TiSc2O5 (Pnma), Fe substitutional on Ti | ML-r2SCAN with HSE06 band edges (remark: further charges may be stable) | acceptor level (0/-) above Ev: 1.9 eV
Ag2SrBaS2Cl2 (P4mm), Ag vacancy defect | ML-r2SCAN with HSE06 band edges (remark: further charges may be stable) | acceptor level (0/-) above Ev: 0.2 eV
Ba2PF (P3m1), F self-interstitial | ML-HSE06 hybrid DFT (remark: further charges may be stable) | acceptor level (0/-) above Ev: 0.5 eV
Ag3K3As2 (R-3m), C substitutional on As | ML-HSE06 hybrid DFT (remark: further charges may be stable) | acceptor level (0/-) above Ev: 1.0 eV
manganese aluminate (Fd-3m), Mg substitutional on Mn | ML-r2SCAN with HSE06 band edges (remark: further charges may be stable) | acceptor level (0/-) above Ev: 5.1 eV
scheelite-type rubidium periodate, Cl substitutional on O | ML-r2SCAN with HSE06 band edges (remark: further charges may be stable) | acceptor level (0/-) above Ev: 2.7 eV
NbAlO3 (P321), Al vacancy defect | ML-HSE06 hybrid DFT (remark: further charges may be stable) | acceptor level (0/-) above Ev: 0.4 eV
ZnNa3GeP3 (Cc), Al substitutional on Ge | ML-r2SCAN with HSE06 band edges (remark: further charges may be stable) | acceptor level (0/-) above Ev: 0.1 eV
barium ditelluride (I4/mcm), N substitutional on Te | ML-r2SCAN+rVV10 with HSE06 band edges (remark: further charges may be stable) | acceptor level (0/-) above Ev: 0.2 eV
ScAgBaS3 (Cmcm), Ba on the Ag site | ML-r2SCAN+rVV10 with HSE06 band edges (remark: further charges may be stable) | acceptor level (0/-) above Ev: 2.0 eV
WScN3 (P31m), W on the Sc site | ML-r2SCAN with HSE06 band edges (remark: further charges may be stable) | acceptor level (0/-) above Ev: 2.4 eV
ErNaO2 (C2/c), Hf substitutional on Er | ML-DD-RSH-CAM (remark: further charges may be stable; 4f levels left out) | acceptor level (0/-) above Ev: 7.4 eV